Estimated by a model fitted to DFT

wurtzite gallium nitride (P6₃mc), Clᵢ-B_Ga by surrogate HSE06 (remark: shallow levels aren't counted) => ε(0/-) − Ev 2.85 eV
zinc-blende gallium arsenide, vacancy-mediated C diffusion on the As sublattice, 2- charge state by ML-predicted HSE06 => migration barrier 2.53 eV
zinc-blende gallium phosphide, Br diffusing interstitially, 3+ charge state by ML-estimated r²SCAN => migration barrier 1.69 eV
rhombohedral lanthanum aluminate (R3̄c), P_O-Ca_La by estimated HSE06 (remark: shallow levels aren't counted) => ε(-/2-) − Ev 2.62 eV
zinc-blende ZnSe, In_Zn-F_Se by surrogate HSE06 => association energy (energy released on pairing) for Fermi level at the conduction band minimum 1.17 eV
m-hafnium oxide, v_Hf-v_Hf by surrogate HSE06 (remark: shallow levels aren't counted) => ε(4-/8-) − Ev 2.86 eV
wurtzite AlN (P63mc), Mn on Al's site next to interstitial Mn by surrogate HSE06 (remark: shallow levels aren't counted) => ε(-/2-) − Ev 5.52 eV
α-quartz silica, Y_Si-C_O by estimated HSE06 => association energy (energy released on pairing) for Fermi level in the middle of the gap 0.87 eV
zinc-blende InP (F-43m), Hf on In's site next to S on P's site by surrogate HSE06 => association energy (energy released on pairing) for neutral pair from neutral constituents -0.35 eV
bixbyite yttrium oxide, As diffusing interstitially, 5+ charge state by ML-estimated r²SCAN => migration barrier 2.15 eV
4H-SiC (P63mc), Si on C's site next to interstitial Ni by surrogate HSE06 => association energy (energy released on pairing) for neutral pair from neutral constituents 0.56 eV
m-zirconia, In_Zr-Hf_Zr by ML-estimated HSE06 => association energy (energy released on pairing) for (Hf_Zr-In_Zr) (q = +1) from Hf_Zr (q = 0) + In_Zr (q = +1) -0.02 eV